Estimates, from a fitted model

ML-estimated bandgap [eV]
Tl₂TaAgSe₄ = 1.69
Lu₂ZnO₄ = 4.60
Tl0.97InCu0.03Se2 = 1.35
Sr2TaBiO6 = 3.02
Cu₂HfSe₄ = 0.70
CuHg₃Bi₀.₁Se₁.₉Br₄ = 1.78
NiLa2Ti3Se9Te = 0.20
FeMgMo₃O₈ = 1.05